## junction between InxGa1−xAs (x = 0.4375) and InxGa1−xP (x = 0.9375) grown on GaAs(001)
ML-HSE06+SOC results
remark: this method failed a lab check
electron barrier from the first layer into the second: 0.19 eV

## junction between Si0.59375Ge0.28125Sn0.125 and Si grown on GaAs(001)
ML-HSE06+SOC results
remark: this method failed a lab check
electron barrier from the first layer into the second: -0.48 eV

## junction between MgSe and ZnxCd1−xSe (x = 0.625) grown on InP(001)
ML-HSE06+SOC results
remark: this method failed a lab check
electron barrier from the first layer into the second: -0.85 eV

## junction between Si1−xGex (x = 0.28125) and Si1−xGex (x = 0.71875) grown on Si0.5Ge0.5(001)
ML-HSE06+SOC results
remark: this method failed a lab check
electron barrier from the first layer into the second: 0.34 eV

## In0.4375Ga0.5625As0.9375Sb0.0625/GaAs0.75P0.25 on AlAs0.4375Sb0.5625(001)
ML-HSE06+SOC results
remark: this method failed a lab check
electron barrier from the first layer into the second: 0.31 eV

## CdSe/InAs on GaSb(001)
ML-HSE06+SOC results
remark: this method failed a lab check
electron barrier from the first layer into the second: -0.31 eV

## InAs/In0.4375Ga0.5625As on GaAs0.9375Sb0.0625(001)
ML-HSE06+SOC results
remark: this method failed a lab check
electron barrier from the first layer into the second: 0.27 eV

## MgSe/Al0.1875Ga0.8125P on Zn0.4375Mg0.5625S(001)
ML-HSE06+SOC results
remark: this method failed a lab check
electron barrier from the first layer into the second: -0.10 eV

## junction between GaAs and InxAl1−xP (x = 0.3125) grown on AlAs0.45P0.55(110)
ML-HSE06+SOC results
remark: this method failed a lab check
electron barrier from the first layer into the second: -0.23 eV

## junction between AlSb and Hg0.4375Zn0.125Mg0.4375S0.75Te0.25 grown on InP(001)
ML-HSE06+SOC results
remark: this method failed a lab check
electron barrier from the first layer into the second: -0.87 eV

## junction between Al0.125Ga0.875As0.4375Sb0.5625 and CdxMg1−xSe (x = 0.0625) grown on InP(001)
ML-HSE06+SOC results
remark: this method failed a lab check
electron barrier from the first layer into the second: 0.23 eV

## junction between Zn0.5625Cd0.4375S0.25Te0.75 and Hg0.0625Cd0.9375Se0.875Te0.125 grown on InAs0.625P0.375(001)
ML-HSE06+SOC results
remark: this method failed a lab check
electron barrier from the first layer into the second: -0.77 eV